These calculated values have been blurred a little, so none is exact

At the approximate HSE06 hybrid DFT level, Si incorporated on the Hf sublattice neighboring In incorporated on the Hf sublattice in monoclinic HfO₂ (remark: some electrons of In_Hf–Si_Hf(-2) may be the host's own) shows a pairing energy for In_Hf[-] + Si_Hf[-] -> (In_Hf-Si_Hf)[2-] (energy cost of separating the pair) of 0.25 eV.

According to approximate HSE06 hybrid DFT, P incorporated on the Si sublattice neighboring Ga incorporated on the Si sublattice in 4H-CSi (P6₃mc) has a pairing energy for neutral pair from neutral constituents (energy cost of separating the pair) of 2.8 eV.